ML-HSE06 + SOC predicts that the interface of In$_{x}$Ga$_{1-x}$P (x = 0.5) with In$_{0.8125}$Al$_{0.0625}$Ga$_{0.125}$As$_{0.25}$P$_{0.75}$ on InP(110) (remark: this method failed a lab check) has a CBO (In$_{0.8125}$Al$_{0.0625}$Ga$_{0.125}$As$_{0.25}$P$_{0.75}$ − In$_{0.5}$Ga$_{0.5}$P) of -0.03 eV. ML-HSE06 + SOC predicts that the interface of In$_{0.875}$Al$_{0.125}$As$_{0.25}$P$_{0.75}$ with In$_{0.5625}$Al$_{0.0625}$Ga$_{0.375}$As$_{0.625}$P$_{0.375}$ on In$_{0.25}$Al$_{0.75}$As(001) (remark: this method failed a lab check) has a CBO (In$_{0.5625}$Al$_{0.0625}$Ga$_{0.375}$As$_{0.625}$P$_{0.375}$ − In$_{0.875}$Al$_{0.125}$As$_{0.25}$P$_{0.75}$) of -0.11 eV.